ML-r2SCAN gives La2Co6Ge (C2/m) an absorption of a small sphere in water (700 to 1350 nm) of 4.3 μm²/μm³. ML-r²SCAN+rVV10 predicts that Sr3AlSb3 (Cmce) has a vibrational free energy (298 K) of -50 meV/atom.